Machine-learning estimates, not calculations

{"formula": "MgO", "sg": "Fm-3m", "case": "Ti on Mg's site next to interstitial Ni", "xc": "ML-estimated hybrid DFT (HSE06)", "binding energy (positive if they attract) (between neutral defects) [eV]": 0.58}